Source of all values: a machine-learned model estimating the named method's output, not calculations or measurements. Some random noise has been added.

Estimated HSE06 predicts the neutral-state binding energy for the Ti-on-N substitution adjacent to one F atom in an interstitial position in Si2N2O (Cmc21) to be about 2.6 eV.
Applied to interstitial Ta held at the vacancy-dopant cluster GeV in Si (Fd-3m), estimated HSE06 gives the interstitial binding energy (relative to the existing neutral cluster and a distant neutral interstitial, positive if bound) as 3.2 eV.
Question: For the Sn_Ge substitutional defect at the interface that Ge(111) forms with C49-TiSi2 (remark: an idealized interface), what is the best-site segregation energy (interface minus semiconductor interior) in estimated r2SCAN? Answer: 0.02 eV.
Using estimated r2SCAN+rVV10, we find that the interfacial work of separation for a layer of Nb(110) on a substrate of fluorite-type BaF2(110) with 4.5 atoms/nm² of H sandwiched between them (remark: this method failed a lab check: a work of adhesion's change between two substrates) is 0.41 J/m2.
For Ga2O3 (C2/m) with one Ni atom in an interstitial position sitting right next to a single As atom replacing Ga, we find the estimated HSE06 complex binding energy (sum of the two neutral formation energies minus that of the neutral pair) to be 1.1 eV.
Estimated r2SCAN best-site segregation energy (interface minus semiconductor interior) for one Co atom in an interstitial position at the C49-TiSi2/Ge(110) interface (remark: an idealized interface): -2.9 eV.
Result for the nearest-neighbour configuration of an extra Pt atom between lattice sites and the In_Al substitutional defect in α-Al2O3, estimated HSE06 level, association energy (energy released on pairing, with all species neutral): 1.67 eV.
Based on estimated r2SCAN+rVV10, the relaxed work of separation (impurity left on the energetically preferred surface) for an interface holding S at 10.6 atoms per nm² between In(101) and BaF2(111) (fluorite structure) (remark: this method failed a lab check: a work of adhesion's change between two substrates) is estimated at about 0.4 J/m2.
Note on Te substituting for Si sitting between the BaSi6 film and the Si(001) surface (remark: an idealized interface): dopant segregation energy with estimated r2SCAN is -2.9 eV.
When the 1NN complex of a single Pt atom replacing Ge with interstitial C in SiGe is treated with estimated HSE06, the pair binding energy (energy of the isolated neutral defects minus that of the neutral pair) is 1.3 eV.
The estimated r2SCAN functional places the solute segregation energy (energy with the dopant at its preferred interface site less that with it in the semiconductor) for the amorphous SiO1.22N0.52/SiGe(001) interface with substitutional Te on the Si site (remark: an idealized interface; a learned potential made the glass) at about -1.8 eV.
[estimated HSE06] The neutral-pair binding energy (positive when the pair is more stable than its separate neutral parts) for the nearest-neighbour pair of the Mo interstitial and Ga at a site normally held by Hf in hafnon, HfSiO4 is about 6.46 eV.
For Al(001)/Al-ended aluminium diboride-type AlB2(0001) with Mn at 8.6 atoms per nm² between film and substrate (remark: not checked against measurements), the work of separation (relaxed, with the impurity staying on whichever surface gives the lower energy) expected from estimated r2SCAN is 3.3 J/m2.
Evaluating the trapping energy (energy released when the neutral cluster binds one more neutral interstitial) for interstitial Zr attached to the BeV complex in Ge (Fd-3m) with estimated HSE06 gives 3.41 eV.
Result for an overlayer of Pt(111) on SrMoO4(001) (scheelite structure) with a sheet density of 3.4e14 Mg atoms per cm² at the buried interface (remark: not checked against measurements), estimated r2SCAN level, relaxed separation work (lower of the values for leaving the impurity on the film or on the substrate): 0.9 J/m².
The binding energy for the nearest-neighbour pair of the W-on-Hf substitution and a single O vacancy in monoclinic HfO2 (remark: all defects neutral), according to estimated HSE06, is about 1.8 eV.
Modelling the Ru_Si substitutional defect as a nearest neighbour of Hf at a site normally held by Ge in SiGe, ordered as zinc blende (the real alloy is random) with estimated HSE06, one finds that the binding energy (drop in energy from two distant neutral defects to one neutral pair) is about 1.4 eV.
With estimated HSE06, the pair binding energy for the Ti interstitial in the first coordination shell of As occupying one N site in BN (F-43m) (remark: all defects neutral) is 1.3 eV.
